Neural-network predictions for real and hypothetical materials (not simulated directly)

With ML-HSE06 hybrid DFT, we obtain for the (1 0 3) face of Fe7BiSeO15 (space group P212121) (from the bulk band edges) a VBM depth below vacuum of 7.4 eV.

Calculations on the (1 1 2) face of Sc2GaAlTe6 (space group P1) (from the bulk band edges) with ML-HSE06 hybrid DFT yield a VBM depth below vacuum of 5.7 eV.

With ML-r2SCAN meta-GGA, we obtain for the (100) surface of V6Pd9Se16S8 (space group C2) (from the bulk band edges) a VBM depth below vacuum of 5.7 eV.

With ML-HSE06 hybrid DFT, we obtain for the (1 1 4) face of Ba3Cu2O5 (space group Immm) (from the bulk band edges) a VBM depth below vacuum of 4.4 eV.

With ML-r2SCAN+rVV10, we obtain for the (111) surface of RaPb3Cl8 (space group Pm-3m) (from the bulk band edges) a VBM depth below vacuum of 7.1 eV.

Calculations on the (2 1 1) face of K2Rb4Sn3Cl18 (space group Aea2) (from the bulk band edges) with ML-HSE06 hybrid DFT yield a VBM depth below vacuum of 8.0 eV.

With ML-HSE06 hybrid DFT, we obtain for the (100) surface of AlTaO4 (space group C2/m) (from the bulk band edges) a VBM depth below vacuum of 10.2 eV.

Calculations on the (201) surface of SrMgGe (space group Pnma) (from the bulk band edges) with ML-r2SCAN meta-GGA yield a VBM depth below vacuum of 2.8 eV.

Calculations on the (0 0 1) face of Ag3TaS4 (space group Pnma) (from the bulk band edges) with ML-HSE06 hybrid DFT yield a VBM depth below vacuum of 6.3 eV.

Calculations on the (0 0 1) face of Na2LiBe2Br7 (space group P-421m) (from the bulk band edges) with ML-HSE06 hybrid DFT yield a VBM depth below vacuum of 7.6 eV.

Calculations on the (0 1 0) face of Ag3SBr (space group Cmcm) (from the bulk band edges) with ML-r2SCAN+rVV10 yield a VBM depth below vacuum of 6.0 eV.

Calculations on the (0 0 1) face of KAsO3NH3 (space group P21/c) (from the bulk band edges) with ML-r2SCAN meta-GGA yield a VBM depth below vacuum of 6.3 eV.